Estimated by a model fitted to DFT

At the surrogate HSE06 level, a pair made of a silicon substitutional on zirconium and a carbon interstitial in m-zirconia shows a binding energy (positive if they attract) (Fermi level at the conduction band's bottom) of 0.78 eV.
According to ML-predicted HSE06, a pair made of a barium substitutional on zinc and a phosphorus substitutional on zinc in ZnSe (zinc selenide) has a binding energy (positive if they attract) (Fermi level at the conduction band's bottom) of 0.5 eV.